| Formula | Theory | Remark | Result |
|---|---|---|---|
| Ca₃SnO (100)/Ba₂ZnN₂ (001) stack | ML-r²SCAN+rVV10 with HSE06 band edges | - | valence-band edge of the film above that of the substrate 1.64 eV |
| Nb in Al at 650 K | ML-r2SCAN | - | intergranular segregation free energy -0.37 eV |
| film of BaSnO₃ (100) on Sb₂Se₃ (100) | ML-r²SCAN+rVV10 | this method failed a lab check | work of separation W_sep 0.53 J m⁻² |
| TlBr (100)/PbS (110) stack | ML-r²SCAN+rVV10 with HSE06 band edges | - | valence-band edge of the film above that of the substrate -0.87 eV |